Properties predicted by machine learning for real and hypothetical materials (not simulated directly):

According to ML-r2SCAN and r2SCAN+rVV10, Bi4 O1 Te7 in P3̄m1 has a static k value of 79. At the ML-r2SCAN+U and HSE06 level, Br6 O5 P1 Ta2 Y1 in P1 shows a static k value of 7.6. According to ML-r2SCANh, La5 Nb3 S20 Ta2 in Pmn2₁ has a static k value of 22.2. At the ML-r2SCAN+U level, Ni2WO5 in P21/c shows a static k value of 15.3. According to ML-r2SCAN and r2SCAN+rVV10, C₄H₁₄Na₂O₉S₄ in Pc has a static k value of 4.62. At the ML-DFT (r2SCAN) level, Ta4MnCoCuGe3Ir3 in P-4 shows a static k value of 33.3. At the ML-r2SCAN and r2SCAN+rVV10 level, W3O2S4 in P3m1 shows a static k value of 10.0. According to ML-DFT (r2SCAN), Hf1 Ni1 O8 V2 in P1̄ has a static k value of 16.7.